Surrogate-model predictions for materials that may not exist (not first-principles results).

Compound  Space group  Functional  Strongest infrared line [cm-1]
orthorhombic Sr(PF6)F  Pmmn  ML-r²SCAN  797
monoclinic FrGdMo2O8  P2/c  ML-r2SCAN and HSE06  737
monoclinic Cu3Mo2O10  P2_1/c  ML-r2SCAN and HSE06  792
orthorhombic NaCdTaO4  Cmcm  ML-r²SCAN  724
trigonal Mg3TeSe2  P-3  ML-r2SCAN+rVV10 and r2SCAN  245
cubic SiAs4Se8  F-43m  ML-r2SCAN+rVV10 and r2SCAN  254
trigonal Sr4CoNbO8  P-3m1  ML-r2SCAN+U  439
monoclinic BaCa2S3  Pm  ML-r2SCAN and PBEsol+U  195
monoclinic BaTh2O5  C2/m  ML-r²SCAN  218
ZnNiCO4  Imma  ML-r2SCAN+U and HSE06  1390
orthorhombic Sn2SiO4  Pbca  ML-r²SCAN  847
hexagonal YB2H3NO5  P6_3/m  ML-PBEsol+U  2049